Learned estimates of DFT results for materials that may not exist:

At the ML-r2SCAN with hybrid band edges level, amorphous Al0.5Ta0.5O1.22N0.52 on monolayer WSe2 (remark: a learned potential made the glass; this method failed a lab check) shows a conduction-band offset ΔEc (Al0.5Ta0.5O1.22N0.52 relative to WSe2) of 0.38 eV.
At the ML-r2SCAN with hybrid band edges level, ML WS2 with an amorphous Si0.6Zr0.4O1.71N0.19 overlayer (remark: a learned potential made the glass; this method failed a lab check) shows a conduction-band offset ΔEc (Si0.6Zr0.4O1.71N0.19 relative to WS2) of 1.77 eV.
According to ML-r2SCAN with hybrid band edges, ML MoTe2 with an amorphous Sc0.8Al0.2O1.5 overlayer (remark: a learned potential made the glass; this method failed a lab check) has a conduction-band offset ΔEc (Sc0.8Al0.2O1.5 relative to MoTe2) of 2.26 eV.
According to ML-r2SCAN with hybrid band edges, 4H-SiC with an amorphous Y0.6Ge0.4O0.79N0.34 overlayer (remark: a learned potential made the glass; this method failed a lab check) has a conduction-band offset ΔEc (Y0.6Ge0.4O0.79N0.34 relative to 4H-SiC) of -0.14 eV.
At the ML-r2SCAN with hybrid band edges level, 4H-SiC with an amorphous GaInO3 overlayer (remark: a learned potential made the glass; this method failed a lab check) shows a conduction-band offset ΔEc (GaInO3 relative to 4H-SiC) of -1.85 eV.
At the ML-r2SCAN with hybrid band edges level, 4H-SiC with an amorphous Sc0.9Si0.1O1.33N0.15 overlayer (remark: a learned potential made the glass; this method failed a lab check) shows a conduction-band offset ΔEc (Sc0.9Si0.1O1.33N0.15 relative to 4H-SiC) of 0.70 eV.
According to ML-r2SCAN with hybrid band edges, ML MoS2 with an amorphous Si0.9Al0.1O1.95 overlayer (remark: a learned potential made the glass; this method failed a lab check) has a conduction-band offset ΔEc (Si0.9Al0.1O1.95 relative to MoS2) of 3.09 eV.
At the ML-r2SCAN with hybrid band edges level, amorphous Zr0.6Si0.4O2 on Si (remark: a learned potential made the glass; this method failed a lab check) shows a conduction-band offset ΔEc (Zr0.6Si0.4O2 relative to Si) of 1.57 eV.
According to ML-r2SCAN with hybrid band edges, Ge7Sn with an amorphous Ta0.6Si0.4O2.3 overlayer (remark: a learned potential made the glass; this method failed a lab check) has a conduction-band offset ΔEc (Ta0.6Si0.4O2.3 relative to Ge7Sn) of 2.34 eV.
According to ML-r2SCAN with hybrid band edges, Ge with an amorphous B0.7P0.3O1.8 overlayer (remark: a learned potential made the glass; this method failed a lab check) has a conduction-band offset ΔEc (B0.7P0.3O1.8 relative to Ge) of 4.83 eV.
According to ML-r2SCAN with hybrid band edges, ML MoS2 with an amorphous Be0.8Si0.2O1.2 overlayer (remark: a learned potential made the glass; this method failed a lab check) has a conduction-band offset ΔEc (Be0.8Si0.2O1.2 relative to MoS2) of 3.46 eV.
At the ML-r2SCAN with hybrid band edges level, InAs with an amorphous Zr0.8Ta0.2O2.1 overlayer (remark: a learned potential made the glass; this method failed a lab check) shows a conduction-band offset ΔEc (Zr0.8Ta0.2O2.1 relative to InAs) of 2.81 eV.
According to ML-r2SCAN with hybrid band edges, ML MoTe2 with an amorphous Si0.7Y0.3O1.85 overlayer (remark: a learned potential made the glass; this method failed a lab check) has a conduction-band offset ΔEc (Si0.7Y0.3O1.85 relative to MoTe2) of 2.16 eV.
According to ML-r2SCAN with hybrid band edges, ML MoS2 with an amorphous Al0.7Hf0.3O1.41N0.16 overlayer (remark: a learned potential made the glass; this method failed a lab check) has a conduction-band offset ΔEc (Al0.7Hf0.3O1.41N0.16 relative to MoS2) of 2.23 eV.
At the ML-r2SCAN with hybrid band edges level, 4H-SiC with an amorphous La0.8Tm0.2O1.09N0.27 overlayer (remark: a learned potential made the glass; this method failed a lab check; 4f levels left out) shows a conduction-band offset ΔEc (La0.8Tm0.2O1.09N0.27 relative to 4H-SiC) of -0.20 eV.
According to ML-r2SCAN with hybrid band edges, Ge with an amorphous La0.6Lu0.4O1.5 overlayer (remark: a learned potential made the glass; this method failed a lab check) has a conduction-band offset ΔEc (La0.6Lu0.4O1.5 relative to Ge) of 2.81 eV.
At the ML-r2SCAN with hybrid band edges level, AlGaAs2 with an amorphous Ho0.9Ge0.1O1.55 overlayer (remark: a learned potential made the glass; this method failed a lab check; 4f levels left out) shows a conduction-band offset ΔEc (Ho0.9Ge0.1O1.55 relative to AlGaAs2) of 1.06 eV.
According to ML-r2SCAN with hybrid band edges, ML WS2 with an amorphous Y0.8Si0.2O1.6 overlayer (remark: a learned potential made the glass; this method failed a lab check) has a conduction-band offset ΔEc (Y0.8Si0.2O1.6 relative to WS2) of 3.10 eV.
According to ML-r2SCAN with hybrid band edges, GaN with an amorphous Al0.6In0.4O1.29N0.14 overlayer (remark: a learned potential made the glass; this method failed a lab check) has a conduction-band offset ΔEc (Al0.6In0.4O1.29N0.14 relative to GaN) of -0.15 eV.
At the ML-r2SCAN with hybrid band edges level, GaN with an amorphous Ca0.8Ge0.2O1.2 overlayer (remark: a learned potential made the glass; this method failed a lab check) shows a conduction-band offset ΔEc (Ca0.8Ge0.2O1.2 relative to GaN) of 1.21 eV.
According to ML-r2SCAN with hybrid band edges, 4H-SiC with an amorphous Sc0.8Ge0.2O1.6 overlayer (remark: a learned potential made the glass; this method failed a lab check) has a conduction-band offset ΔEc (Sc0.8Ge0.2O1.6 relative to 4H-SiC) of 0.71 eV.
At the ML-r2SCAN with hybrid band edges level, amorphous Nb0.6Hf0.4O1.4N0.6 on monolayer MoS2 (remark: a learned potential made the glass; this method failed a lab check) shows a conduction-band offset ΔEc (Nb0.6Hf0.4O1.4N0.6 relative to MoS2) of 0.44 eV.
According to ML-r2SCAN with hybrid band edges, after melting in r2SCAN, InGaAs2 with an amorphous P2O5 overlayer (remark: this method failed a lab check) has a conduction-band offset ΔEc (P2O5 relative to InGaAs2) of 4.79 eV.
At the ML-r2SCAN with hybrid band edges level, SiGe3 with an amorphous TaO1.52N0.65 overlayer (remark: a learned potential made the glass; this method failed a lab check) shows a conduction-band offset ΔEc (Ta1O1.52N0.65 relative to SiGe3) of 0.76 eV.
At the ML-r2SCAN with hybrid band edges level, ML WS2 with an amorphous Hf0.6Tm0.4O1.8 overlayer (remark: a learned potential made the glass; this method failed a lab check; 4f levels left out) shows a conduction-band offset ΔEc (Hf0.6Tm0.4O1.8 relative to WS2) of 2.44 eV.
At the ML-r2SCAN with hybrid band edges level, Si with an amorphous Zr2Y2O7 overlayer (remark: a learned potential made the glass; this method failed a lab check) shows a conduction-band offset ΔEc (Zr2Y2O7 relative to Si) of 1.48 eV.
According to ML-r2SCAN with hybrid band edges, InAs with an amorphous Zn0.8Ti0.2O1.2 overlayer (remark: a learned potential made the glass; this method failed a lab check) has a conduction-band offset ΔEc (Zn0.8Ti0.2O1.2 relative to InAs) of 1.62 eV.
According to ML-r2SCAN with hybrid band edges, GaN with an amorphous BaO overlayer (remark: a learned potential made the glass; this method failed a lab check) has a conduction-band offset ΔEc (BaO relative to GaN) of 0.70 eV.
According to ML-r2SCAN with hybrid band edges, 4H-SiC with an amorphous PYO3 overlayer (remark: a learned potential made the glass; this method failed a lab check) has a conduction-band offset ΔEc (PYO3 relative to 4H-SiC) of 2.19 eV.
According to ML-r2SCAN with hybrid band edges, SiGe3 with an amorphous Er0.7Hf0.3O1.65 overlayer (remark: a learned potential made the glass; this method failed a lab check; 4f levels left out) has a conduction-band offset ΔEc (Er0.7Hf0.3O1.65 relative to SiGe3) of 2.40 eV.
At the ML-r2SCAN with hybrid band edges level, amorphous Si0.7Hf0.3O2 on GaAs (remark: a learned potential made the glass; this method failed a lab check) shows a conduction-band offset ΔEc (Si0.7Hf0.3O2 relative to GaAs) of 3.36 eV.
According to ML-r2SCAN with hybrid band edges, 4H-SiC with an amorphous Zr0.8La0.2O1.9 overlayer (remark: a learned potential made the glass; this method failed a lab check) has a conduction-band offset ΔEc (Zr0.8La0.2O1.9 relative to 4H-SiC) of 0.32 eV.